Mg$_{16}$Ge$_{22}$As$_{19}$Se$_{43}$ glass (at.%) by ML-r2SCAN with HSE06's shift (remark: a learned potential made the glass; this method failed a lab check) => predicted Tauc bandgap E$_{g}$ 1.51 eV
amorphous Au74P17Al9 oxide by ML-r2SCAN with HSE06's shift (remark: a learned potential made the glass; this method failed a lab check) => predicted Tauc bandgap E$_{g}$ 3.28 eV
(PbO)$_{0.42}$(SiO$_{2}$)$_{0.34}$(GeO$_{2}$)$_{0.24}$ glass by ML-r2SCAN with HSE06's shift (remark: a learned potential made the glass; this method failed a lab check) => predicted Tauc bandgap E$_{g}$ 4.05 eV
(La$_{2}$O$_{3}$)$_{0.449}$(SrO)$_{0.551}$ glass by ML-r2SCAN with HSE06's shift (remark: a learned potential made the glass; this method failed a lab check) => predicted Tauc bandgap E$_{g}$ 4.44 eV
(HfO$_{2}$)$_{0.96}$(MgO)$_{0.04}$ glass by ML-r2SCAN with HSE06's shift (remark: a learned potential made the glass; this method failed a lab check) => predicted Tauc bandgap E$_{g}$ 5.48 eV
amorphous Zn35W33Si32 oxide by ML-r2SCAN with HSE06's shift (remark: a learned potential made the glass; this method failed a lab check) => predicted Tauc bandgap E$_{g}$ 4.46 eV
In$_{25}$Sb$_{9}$Te$_{66}$ glass (at.%) by ML-r2SCAN with HSE06's shift (remark: a learned potential made the glass; this method failed a lab check) => predicted Tauc bandgap E$_{g}$ 0.81 eV
As$_{42}$Sb$_{33}$Se$_{25}$ glass (at.%) by ML-r2SCAN with HSE06's shift (remark: a learned potential made the glass; this method failed a lab check) => predicted Tauc bandgap E$_{g}$ 0.61 eV
amorphous Ti46Al38Si10Zr6 oxynitride with 8% N by ML-r2SCAN with HSE06's shift (remark: a learned potential made the glass; this method failed a lab check) => predicted Tauc bandgap E$_{g}$ 3.92 eV
(WO$_{3}$)$_{0.71}$(HfO$_{2}$)$_{0.17}$(GeO$_{2}$)$_{0.12}$ glass by ML-r2SCAN with HSE06's shift (remark: a learned potential made the glass; this method failed a lab check) => predicted Tauc bandgap E$_{g}$ 4.15 eV
amorphous Te39Hf30Al22Zr9 oxide by ML-r2SCAN with HSE06's shift (remark: a learned potential made the glass; this method failed a lab check) => predicted Tauc bandgap E$_{g}$ 4.02 eV
amorphous S5Sb4Se91 by ML-r2SCAN with HSE06's shift (remark: a learned potential made the glass; this method failed a lab check) => predicted Tauc bandgap E$_{g}$ 1.42 eV